{"compound": "Bi2Ca2O5", "space_group": "P2_1/c", "method": "ML-r2SCAN shifted to the HSE06 gap", "predicted absorption onset relative to the band gap [eV]": 0.214}
{"compound": "Ga2AuPt", "space_group": "C2/m", "method": "ML-r2SCAN", "C66 [GPa]": 47.7}